{"compound": "Ti2CoBaN4", "space_group": "Cmcm", "method": "ML-r²SCAN", "best-axis ρλ [×10⁻¹⁶ Ω m²]": 51}
{"compound": "BiTlP2S7", "space_group": "P21/c", "system": "at 300 K", "method": "ML-r²SCAN+rVV10", "four-phonon percentage of the total scattering rate of heat-carrying phonons": 16}
{"compound": "MnNa2N", "space_group": "P4/mmm", "method": "ML-r²SCAN+rVV10", "minimum plasma energy ħω_p [eV]": 1.0}
{"compound": "MoFe3Cd2La3Se14", "space_group": "P1", "method": "ML-r²SCAN+rVV10", "E(VB) − E(VB−1) in the spin channel of the valence-band maximum [eV]": 0.10}
{"compound": "V6AuAs", "space_group": "Pm-3", "method": "ML-r²SCAN", "product of electrical resistivity ρ and carrier mean free path λ [×10⁻¹⁶ Ω m²]": 24}
{"compound": "ScMnRu2", "space_group": "Fm-3m", "system": "neutral vacant manganese site, Mn-rich", "method": "ML-r²SCAN", "change in total magnetic moment [μB]": 3.3}
{"compound": "FH4MnAs3S6", "space_group": "P-1", "method": "ML-r²SCAN", "first-order pressure coefficient of the electronic gap [meV/GPa]": -125}
{"compound": "AuCoF6", "space_group": "C2/m", "method": "ML-r²SCAN+U+rVV10", "T_MF [K]": 126}